# Surrogate-model predictions for known or invented materials

Calculations on PbTiO3/SrHf0.25Ti0.75O3 on LSAT(001) with an ML model of a dielectric-dependent hybrid+SOC (remark: this method failed a lab check) yield a conduction-band edge of the second layer above that of the first layer of 0.15 eV.
With ML-r2SCAN+rVV10, we obtain for InSb(100) on top of Bi4Ge3O12(100) (remark: this method failed a lab check) a work of separation of 1.07 J/m².